ML estimates for real and hypothetical materials.

In0.75Ga0.25As/In0.0625Al0.9375Sb on In0.625Al0.375As(001) / ML-HSE06 + spin-orbit coupling (remark: this method failed a lab check) / valence band offset ΔE_v (positive if lower in In₀.₀₆₂₅Al₀.₉₃₇₅Sb): -0.43 eV
ZnO/AlGaN (Al fraction 0.4375) on GaN(0001) / ML-HSE06 + spin-orbit coupling (remark: this method failed a lab check) / valence band offset ΔE_v (positive if lower in Al₀.₄₃₇₅Ga₀.₅₆₂₅N): 0.39 eV
InAlAs (In fraction 0.75)/AlAsSb (Sb fraction 0.3125) on InP(001) / ML-HSE06 + spin-orbit coupling (remark: this method failed a lab check) / valence band offset ΔE_v (positive if lower in AlAs₀.₆₈₇₅Sb₀.₃₁₂₅): 0.04 eV
GaAsSb (Sb fraction 0.5)/Al₀.₈₁₂₅Ga₀.₁₈₇₅As₀.₅P₀.₅ on InP(001) / ML-HSE06 + spin-orbit coupling (remark: this method failed a lab check) / valence band offset ΔE_v (positive if lower in Al₀.₈₁₂₅Ga₀.₁₈₇₅As₀.₅P₀.₅): 0.80 eV
In₀.₄₃₇₅Ga₀.₅₆₂₅As₀.₉₃₇₅Sb₀.₀₆₂₅/AlPSb (Sb fraction 0.9375) on GaSb(001) / ML-HSE06 + spin-orbit coupling (remark: this method failed a lab check) / valence band offset ΔE_v (positive if lower in AlP₀.₀₆₂₅Sb₀.₉₃₇₅): 0.11 eV
AlAs0.1875P0.0625Sb0.75/InP on InP(110) / ML-HSE06 + spin-orbit coupling (remark: this method failed a lab check) / valence band offset ΔE_v (positive if lower in InP): 0.72 eV
In₀.₃₁₂₅Al₀.₂₅Ga₀.₄₃₇₅P/In₀.₁₈₇₅Al₀.₃₇₅Ga₀.₄₃₇₅As₀.₇₅Sb₀.₂₅ on GaAs₀.₈₇₅Sb₀.₁₂₅(001) / ML-HSE06 + spin-orbit coupling (remark: this method failed a lab check) / valence band offset ΔE_v (positive if lower in In₀.₁₈₇₅Al₀.₃₇₅Ga₀.₄₃₇₅As₀.₇₅Sb₀.₂₅): -0.72 eV
GaAs0.4375Sb0.5625/InAs0.0625P0.9375 on In0.25Ga0.75As(001) / ML-HSE06 + spin-orbit coupling (remark: this method failed a lab check) / valence band offset ΔE_v (positive if lower in InAs₀.₀₆₂₅P₀.₉₃₇₅): 0.89 eV
In₀.₀₆₂₅Al₀.₁₂₅Ga₀.₈₁₂₅As/AlAsP (P fraction 0.6875) on AlAs₀.₂₅P₀.₇₅(001) / ML-HSE06 + spin-orbit coupling (remark: this method failed a lab check) / valence band offset ΔE_v (positive if lower in AlAs₀.₃₁₂₅P₀.₆₈₇₅): 1.00 eV
InSb/InAlSb (In fraction 0.8125) on ZnTe(001) / ML-HSE06 + spin-orbit coupling (remark: this method failed a lab check) / valence band offset ΔE_v (positive if lower in In₀.₈₁₂₅Al₀.₁₈₇₅Sb): 0.13 eV
GaAs/GaAs₀.₃₇₅P₀.₅₆₂₅Sb₀.₀₆₂₅ on GaAs₀.₈₁₂₅Sb₀.₁₈₇₅(001) / ML-HSE06 + spin-orbit coupling (remark: this method failed a lab check) / valence band offset ΔE_v (positive if lower in GaAs₀.₃₇₅P₀.₅₆₂₅Sb₀.₀₆₂₅): 0.04 eV
ZnSSe (Se fraction 0.5625)/AlP on In₀.₂₅Al₀.₇₅P(001) / ML-HSE06 + spin-orbit coupling (remark: this method failed a lab check) / valence band offset ΔE_v (positive if lower in AlP): -0.21 eV
AlP0.3125Sb0.6875/In0.125Ga0.875As0.3125Sb0.6875 on InP(001) / ML-HSE06 + spin-orbit coupling (remark: this method failed a lab check) / valence band offset ΔE_v (positive if lower in In₀.₁₂₅Ga₀.₈₇₅As₀.₃₁₂₅Sb₀.₆₈₇₅): -0.58 eV
Zn0.3125Cd0.6875Se/In0.5625Al0.4375As0.5Sb0.5 on InP(001) / ML-HSE06 + spin-orbit coupling (remark: this method failed a lab check) / valence band offset ΔE_v (positive if lower in In₀.₅₆₂₅Al₀.₄₃₇₅As₀.₅Sb₀.₅): -1.23 eV
Si₀.₄₆₈₇₅Ge₀.₅Sn₀.₀₃₁₂₅/SiGe (Ge fraction 0.59375) on Si₀.₃₇₅Ge₀.₆₂₅(001) / ML-HSE06 + spin-orbit coupling (remark: this method failed a lab check) / valence band offset ΔE_v (positive if lower in Si₀.₄₀₆₂₅Ge₀.₅₉₃₇₅): 0.00 eV
GaPSb (Sb fraction 0.5)/InGaAs (In fraction 0.0625) on GaAs(110) / ML-HSE06 + spin-orbit coupling (remark: this method failed a lab check) / valence band offset ΔE_v (positive if lower in In₀.₀₆₂₅Ga₀.₉₃₇₅As): 0.36 eV
InGaP (In fraction 0.4375)/AlGaAs (Al fraction 0.1875) on GaAs(001) / ML-HSE06 + spin-orbit coupling (remark: this method failed a lab check) / valence band offset ΔE_v (positive if lower in Al₀.₁₈₇₅Ga₀.₈₁₂₅As): -0.36 eV
InGaAs (In fraction 0.5625)/Al₀.₅₆₂₅Ga₀.₄₃₇₅As₀.₈₇₅P₀.₁₂₅ on GaAs(110) / ML-HSE06 + spin-orbit coupling (remark: this method failed a lab check) / valence band offset ΔE_v (positive if lower in Al₀.₅₆₂₅Ga₀.₄₃₇₅As₀.₈₇₅P₀.₁₂₅): 0.62 eV
Si0.125Ge0.875/Si0.4375Ge0.5625 on Si(110) / ML-HSE06 + spin-orbit coupling (remark: this method failed a lab check) / valence band offset ΔE_v (positive if lower in Si₀.₄₃₇₅Ge₀.₅₆₂₅): 0.34 eV
HgZnS (Hg fraction 0.5625)/SiGe (Ge fraction 0.9375) on Ge(110) / ML-HSE06 + spin-orbit coupling (remark: this method failed a lab check) / valence band offset ΔE_v (positive if lower in Si₀.₀₆₂₅Ge₀.₉₃₇₅): -1.36 eV
Hg0.1875Mg0.8125S/Ge on GaAs(001) / ML-HSE06 + spin-orbit coupling (remark: this method failed a lab check) / valence band offset ΔE_v (positive if lower in Ge): -2.29 eV
SiGe (Ge fraction 0.59375)/Si₀.₂₈₁₂₅Ge₀.₆₅₆₂₅Sn₀.₀₆₂₅ on Zn₀.₆₂₅Cd₀.₃₇₅Se(001) / ML-HSE06 + spin-orbit coupling (remark: this method failed a lab check) / valence band offset ΔE_v (positive if lower in Si₀.₂₈₁₂₅Ge₀.₆₅₆₂₅Sn₀.₀₆₂₅): -0.09 eV
InGaP (In fraction 0.3125)/InAlP (In fraction 0.6875) on InP(001) / ML-HSE06 + spin-orbit coupling (remark: this method failed a lab check) / valence band offset ΔE_v (positive if lower in In₀.₆₈₇₅Al₀.₃₁₂₅P): 0.34 eV
ZnCdSe (Zn fraction 0.125)/InGaAs (In fraction 0.5) on In₀.₈₁₂₅Ga₀.₁₈₇₅P(110) / ML-HSE06 + spin-orbit coupling (remark: this method failed a lab check) / valence band offset ΔE_v (positive if lower in In₀.₅Ga₀.₅As): -0.73 eV
SiGe (Ge fraction 0.0625)/Si on Ge(001) / ML-HSE06 + spin-orbit coupling (remark: this method failed a lab check) / valence band offset ΔE_v (positive if lower in Si): 0.03 eV
InAlN (In fraction 0.125)/InGaN (In fraction 0.1875) on AlN(0001) / ML-HSE06 + spin-orbit coupling (remark: this method failed a lab check) / valence band offset ΔE_v (positive if lower in In₀.₁₈₇₅Ga₀.₈₁₂₅N): -0.78 eV
AlGaP (Al fraction 0.75)/InGaAs (In fraction 0.5) on In₀.₈₇₅Al₀.₁₂₅As(001) / ML-HSE06 + spin-orbit coupling (remark: this method failed a lab check) / valence band offset ΔE_v (positive if lower in In₀.₅Ga₀.₅As): -0.38 eV
InAlP (In fraction 0.875)/AlAsSb (Sb fraction 0.3125) on InP(001) / ML-HSE06 + spin-orbit coupling (remark: this method failed a lab check) / valence band offset ΔE_v (positive if lower in AlAs₀.₆₈₇₅Sb₀.₃₁₂₅): -0.39 eV
CdSe/HgZnTe (Hg fraction 0.25) on GaSb(110) / ML-HSE06 + spin-orbit coupling (remark: this method failed a lab check) / valence band offset ΔE_v (positive if lower in Hg₀.₂₅Zn₀.₇₅Te): -0.98 eV
In0.3125Ga0.6875As0.6875P0.3125/In0.3125Al0.6875As0.9375P0.0625 on In0.5Al0.5As(001) / ML-HSE06 + spin-orbit coupling (remark: this method failed a lab check) / valence band offset ΔE_v (positive if lower in In₀.₃₁₂₅Al₀.₆₈₇₅As₀.₉₃₇₅P₀.₀₆₂₅): 0.32 eV
InP/ZnSeTe (Te fraction 0.0625) on Si₀.₇₅Ge₀.₂₅(001) / ML-HSE06 + spin-orbit coupling (remark: this method failed a lab check) / valence band offset ΔE_v (positive if lower in ZnSe₀.₉₃₇₅Te₀.₀₆₂₅): 0.45 eV
InAs/In₀.₀₆₂₅Al₀.₅₆₂₅Ga₀.₃₇₅As₀.₃₇₅Sb₀.₆₂₅ on InAs(001) / ML-HSE06 + spin-orbit coupling (remark: this method failed a lab check) / valence band offset ΔE_v (positive if lower in In₀.₀₆₂₅Al₀.₅₆₂₅Ga₀.₃₇₅As₀.₃₇₅Sb₀.₆₂₅): -0.25 eV